{"compound": "V₆WIr intermetallic", "space_group": "I4/mmm, no. 139", "method": "ML-r2SCAN", "formation energy from the elements [eV/atom]": -0.28}
{"compound": "Fr₄CdAs₂ (francium cadmium arsenide)", "space_group": "R3̄m, no. 166", "system": "(0001) surface", "method": "ML-r2SCAN", "ionisation energy [eV]": 2.14}
{"compound": "a-GeSiSe (atomic ratio Ge:Si:Se = 2:28:70)", "method": "ML-r2SCAN+rVV10", "remark": "a learned potential made the glass", "E-modulus [GPa]": 12.0}
{"compound": "C13H16N2O2", "space_group": "Cc", "method": "ML-r2SCAN", "r2SCAN-calculated ε_inf": 2.76}
{"compound": "K₂TlSbTe₃", "space_group": "P2₁3, no. 198", "method": "ML-HSE06", "predicted band-gap energy [eV]": 1.78}
{"compound": "Rb₄InCu₉Te₂S₆", "space_group": "C2/m, no. 12", "system": "(211̄) surface", "method": "ML-r2SCAN+rVV10", "specific surface energy [J m⁻²]": 0.39}
{"compound": "ZrNi₃ deposited on InAs(100)", "method": "ML-r2SCAN with HSE06 band edges", "remark": "this method failed a lab check", "φBn [eV]": -0.43}
{"compound": "KMgSb (potassium magnesium antimonide)", "space_group": "P4/nmm, no. 129", "system": "Sbᵢ center", "method": "ML-HSE06", "remark": "further charges may be stable", "(+1/0) donor level above the valence band [eV]": 0.72}
{"compound": "rhombohedral CuAlO₂(011̄2) covered by Sr₃P₄(100)", "method": "ML-r2SCAN+rVV10", "remark": "this method failed a lab check", "work of separation (WoS) [J m⁻²]": 0.80}
{"compound": "ZnSe/Al₀.₆₂₅Ga₀.₃₇₅As₀.₄₃₇₅Sb₀.₅₆₂₅ heterojunction on AlAs₀.₃₁₂₅Sb₀.₆₈₇₅(001)", "method": "ML-HSE06 with spin–orbit coupling", "remark": "this method failed a lab check", "valence band offset of ZnSe with respect to Al₀.₆₂₅Ga₀.₃₇₅As₀.₄₃₇₅Sb₀.₅₆₂₅ [eV]": -0.88}
{"compound": "Y₁₂Hf₂Sc₈Sn₃Te₁₀O₅", "space_group": "C2, no. 5", "method": "ML-r2SCAN+rVV10", "Drude plasma energy ħΩ_p [eV]": 1.84}
{"compound": "CoNi₂Al₄ intermetallic", "space_group": "I4/mmm, no. 139", "method": "ML-r2SCAN", "shear modulus of elasticity [GPa]": 89}
{"compound": "film of Cd(0001) on spinel-structured MgGa₂O₄(001)", "method": "ML-r2SCAN+rVV10", "remark": "this method failed a lab check", "interfacial cleavage energy [J m⁻²]": 0.52}
{"compound": "P", "space_group": "R3̄m, no. 166", "method": "ML-r2SCAN+rVV10", "mean linear CTE at 300 K [×10⁻⁶ K⁻¹]": 12.5}
{"compound": "Zr₅Ga₄PtAu intermetallic", "space_group": "I222, no. 23", "method": "ML-r2SCAN", "electron-phonon resistivity at 300 K [micro-ohm cm]": 112}
{"compound": "V₂Ga₅ deposited on Ge(111)", "method": "ML-r2SCAN", "interfacial energy σ [J m⁻²]": 1.05}
{"compound": "TlBaBiUO₆", "space_group": "P4/nmm, no. 129", "method": "ML-r2SCAN+rVV10", "predicted band-gap energy [eV]": 1.73}
{"compound": "P21/c Pt5Se4(001) on I41/amd Mg2NF(001)", "method": "ML-r2SCAN+rVV10", "remark": "this method failed a lab check", "work of separation (WoS) [J m⁻²]": 0.92}
{"compound": "Sn₄Au₂O (tin gold oxide)", "space_group": "Fd3̄m, no. 227", "system": "Au_Sn + Sn_Au antisite pair, charge: 0", "method": "ML-r2SCAN", "E_f (close antisite pair) [eV]": 0.85}
{"compound": "Ni₅InAl₂ intermetallic", "space_group": "Cmmm, no. 65", "system": "(010) surface", "method": "ML-r2SCAN", "electron work function [eV]": 4.29}
{"compound": "Li₂TaSbO₆", "space_group": "R3, no. 146", "method": "ML-r2SCAN", "formation energy from the elements [eV/atom]": -2.38}
{"compound": "Ba2BeTe3", "space_group": "Pnma", "method": "ML-r2SCAN", "conduction-band effective mass [mₑ]": 0.48}
{"compound": "InₓGa₁₋ₓAs (x = 0.75)/InAs₁₋ₓPₓ (x = 0.5) heterojunction on InAs₀.₇₅P₀.₂₅(001)", "method": "ML-HSE06 with spin–orbit coupling", "remark": "this method failed a lab check", "conduction band offset of InAs₀.₅P₀.₅ with respect to In₀.₇₅Ga₀.₂₅As [eV]": 0.22}
{"compound": "FeSiBP metallic glass (atomic ratio Fe:Si:B:P = 72:13:9:6)", "method": "ML-r2SCAN", "remark": "a learned potential made the glass; the modulus is about 15% above a fully relaxed glass's", "E-modulus [GPa]": 161}